Estimates from a network trained on simulations for materials that may not exist:

crystal  space group  case  theory  remark  result
delta-SrSiO3  -  substitutional cobalt on the strontium site  ML-r2SCAN with HSE06 band edges  further charges may be stable  (-/0) thermodynamic transition level above the valence band edge 4.52 eV
TiAl(101) on TiSi2(010) (C49 structure)  -  -  ML-r2SCAN+rVV10  this method failed a lab check  reversible work per unit area to separate the interface into two free surfaces 3.38 J m⁻²
Ni5Ga7  Cmmm  (111)-oriented surface  ML-RPBE  -  RPBE-calculated oxygen adsorption energy ΔE_O* 0.21 eV
PdCu3As  P2_1/m  -  ML-r2SCAN  -  ΔE_f -0.08 eV per atom
AcCoC  P4_2/mmc  -  ML-PBEsol  -  resistivity ρ at 300 K 37.6 μΩ·cm
Cd2GeS4  Ccc2  temperature: 300  ML-r2SCAN  -  κ_L (avg., isotopically pure, 300 K, r2SCAN-BTE) 2.96 W/(m·K)
CrPMg6  P-1  -  ML-r2SCAN+U  without LO-TO splitting  top zone-centre optical mode 338 cm-1
Ni2In3  P4/nmm  (102)-oriented surface  ML-r2SCAN  -  E_vac − E_F 4.31 eV
amorphous Hf86Si14 oxide  -  -  ML-r2SCAN with HSE06's shift  a learned potential made the glass; this method failed a lab check  estimated E_g (Tauc) 5.60 eV
Mg3Co2Ge3Pd2  Immm  Ge and Pd on each other's sites, charge: 0  ML-r2SCAN  -  energy required to interchange two atoms on nearby lattice sites 1.00 eV
Fm-3m NaCl(110) on Pnma Ca2GeO4(100), fit 2  -  -  ML-r2SCAN+rVV10 with HSE06 band edges  -  valence-band offset (NaCl minus Ca2GeO4) -0.57 eV
LaTiNbO6  Pna2_1  (110)-oriented surface  ML-r2SCAN  -  IP 6.37 eV
Rb5LiBr3Cl3  R-3m  -  ML-r2SCAN+rVV10  -  electron effective mass 0.44 mₑ
SrNiGa2  Cmcm  strontium vacancy (V_Sr) diffusion, path: the easiest  ML-r2SCAN on a learned potential's paths  -  migration energy ΔE_m 0.84 eV
Pt(001) on SrVO3(110) (cubic perovskite structure)  -  -  ML-r2SCAN+rVV10  this method failed a lab check  reversible work per unit area to separate the interface into two free surfaces 1.41 J m⁻²
amorphous Al53Sr47 oxide  -  -  ML-r2SCAN+rVV10  a learned potential made the glass  formation energy E_f -3.25 eV per atom